Surrogate-model predictions

We ran estimated HSE06 on Mg on Ga's site next to Sr on Ga's site in wurtzite GaN (space group P63mc) and found that its binding energy E$_{b}$ (Mg$_{Ga}^{1-}$ + Sr$_{Ga}^{1-}$ → (Mg$_{Ga}$-Sr$_{Ga}$)$^{2-}$, energy cost of separating the pair) is -0.45 eV.
We ran ML-estimated HSE06 on B$_{Hf}$-Mg$_{Hf}$ in monoclinic HfO$_{2}$ (space group P2$_{1}$/c, monoclinic) and found that its binding energy E$_{b}$ (B$_{Hf}^{2-}$ + Mg$_{Hf}^{2-}$ → (B$_{Hf}$-Mg$_{Hf}$)$^{4-}$, energy cost of separating the pair) is -0.4 eV.